Estimated by a model fitted to DFT

## Bi (01-15) (R-3m)/SiO2 (01-11) (P3221)
ML-predicted r2SCAN+rVV10 results
remark: this method failed a lab check: work of separation
interfacial work of separation: 0.4 J/m2

## Tm (10-10) (P63/mmc)/CaHBr (001) (P4/nmm)
ML-predicted r2SCAN+rVV10 results
remark: this method failed a lab check: work of separation
interfacial work of separation: 0.5 J/m2

## PtTe2 (0001) (P-3m1)/BaNbO3 (110) (Pm-3m)
ML-predicted r2SCAN+rVV10 results
interfacial work of separation: 0.6 J/m2

## Ca (110) (Fm-3m)/RuAs2 (010) (Pnnm)
ML-predicted r2SCAN+rVV10 results
remark: this method failed a lab check: work of separation
interfacial work of separation: 2.4 J/m2

## BaF2 (110) (Fm-3m)/AcOCl (001) (P4/nmm)
ML-predicted r2SCAN+rVV10 results
interfacial work of separation: 0.6 J/m2

## Pr2O2Te (101) (I4/mmm)/CuBr (111)A (F-43m)
ML-predicted r2SCAN+rVV10 results
interfacial work of separation: 0.7 J/m2

## YGe (111) (Cmcm)/Hf2N2S (01-11) (P-3m1)
ML-predicted r2SCAN+rVV10 results
remark: this method failed a lab check: work of separation
interfacial work of separation: 1.2 J/m2

## YSi (010) (Cmcm)/BaAgP (10-12) (P63/mmc)
ML-predicted r2SCAN+rVV10 results
remark: this method failed a lab check: work of separation
interfacial work of separation: 1.4 J/m2

## KrF2 (112) (I4/mmm)/YCuS2 (100) (Pnma)
ML-predicted r2SCAN+rVV10 results
interfacial work of separation: 1.8 J/m2

## Mo2B (211) (I4/mcm)/BaTiO3 (100) (P4mm)
ML-predicted r2SCAN+rVV10 results
remark: this method failed a lab check: work of separation
interfacial work of separation: 2.3 J/m2

## Pd (110) (Fm-3m)/ZnS (10-10) (P63mc)
ML-predicted r2SCAN+rVV10 results
remark: this method failed a lab check: work of separation
interfacial work of separation: 1.7 J/m2

## Cu3Sn (100) (Pmmn)/Pd2Si (0001) (P-62m)
ML-predicted r2SCAN+rVV10 results
interfacial work of separation: 2.6 J/m2

## Im-3m Nb(111) on Cmc21 Si2N2O(110)
ML-predicted r2SCAN+rVV10 results
remark: this method failed a lab check: work of separation
interfacial work of separation: 2.8 J/m2

## P21212 Pd7Se4(100) on Pm-3m Ni3Ge(100)
ML-predicted r2SCAN+rVV10 results
interfacial work of separation: 3.4 J/m2

## Co2MnSn (111) (Fm-3m)/SiO2 (10-10) (P3221)
ML-predicted r2SCAN+rVV10 results
remark: this method failed a lab check: work of separation
interfacial work of separation: 2.7 J/m2

## Hf3Ge (110) (P42/n)/YbIn (100) (Pm-3m)
ML-predicted r2SCAN+rVV10 results
interfacial work of separation: 3.2 J/m2